P4/nmm LaOF(101) on P63/mmc MoTe2(0001) by ML-r²SCAN+rVV10 with HSE06 band edges => valence band offset Ev(LaOF) − Ev(MoTe2) -1.7 eV
P42/mnm ZnF2(110) on I-42d CuInSe2(103) by ML-r²SCAN+rVV10 with HSE06 band edges => valence band offset Ev(ZnF2) − Ev(CuInSe2) -4.3 eV
Nb [Im-3m], dilute Y solute by ML-r2SCAN => enthalpy of dissolution of the solute from its elemental form 1.5 eV
non-crystalline Si0.41Sc0.32La0.27O1.019N0.458 by an ML model of a learned potential => density (d) 4.3 g/cm^3